Surrogate-model predictions

The manganese–manganese complex (Mn_Sc–Mn_i) in cubic scandium sesquioxide (space group Ia-3) was studied in ML-estimated HSE06, where its E_bind (Mn_Sc[+] + Mn_i[4+] ⇌ (Mn_Sc–Mn_i)[5+], > 0 is attractive) equals -0.69 eV. Ca on Al's site next to interstitial Na in alpha-Al2O3 (space group R-3c) was studied in ML-HSE06 (remark: shallow levels aren't counted), where its (0/2-) thermodynamic transition level above the valence band edge equals 7.91 eV. Within surrogate HSE06, the phosphorus–cobalt complex (P_Cd–Co_i) in zincblende cadmium(II) telluride (space group F-43m) (remark: shallow levels aren't counted) is found to have a (+/0) thermodynamic transition level above the valence band edge of 0.87 eV. Within surrogate HSE06, the germanium–tellurium complex (Ge_C–Te_C) in diamond (carbon) (remark: shallow levels aren't counted) is found to have a (2+/+) thermodynamic transition level above the valence band edge of 2.67 eV. Cd_i migration in garnet Y3Al5O12 (2+ charge state) was studied in ML-predicted r²SCAN, where its migration barrier equals 0.62 eV. Diffusion of the Ti_Be-V_Be complex in wurtzite beryllium monoxide (2- charge state) was studied in estimated HSE06, where its migration barrier equals 2.34 eV. The fluorine–beryllium complex (F_O–Be_i) in tetragonal tin(II) oxide was studied in surrogate HSE06 (remark: shallow levels aren't counted), where its (3+/+) thermodynamic transition level above the valence band edge equals 0.54 eV. The cadmium–chromium complex (Cd_Hf–Cr_i) in monoclinic hafnium(IV) oxide was studied in surrogate HSE06 (remark: shallow levels aren't counted), where its (2+/+) thermodynamic transition level above the valence band edge equals 1.45 eV.